| Compound | Space group | System | Theory | Remark | Result |
|---|---|---|---|---|---|
| Ba2SrMgTa2O9 | Cmc21 | at 300 K | ML-r²SCAN | - | lattice contribution to thermal conductivity in the isotopically pure limit 3.0 W/(m·K) |
| AgFeS2 (silver iron sulfide) | P2_1/c | - | ML-HSE | - | high-frequency dielectric constant ε∞ 9 |
| a-Ta-Si-Hf-La-O (cation ratio Ta:Si:Hf:La = 65:17:12:6) | - | - | ML-r2SCAN+rVV10 | a learned potential made the glass | density 6.8 g cm⁻³ |
| Sc5Sn3/Ga2AsP (001) Schottky contact | - | - | ML-r²SCAN | - | interface energy -0.7 J/m2 |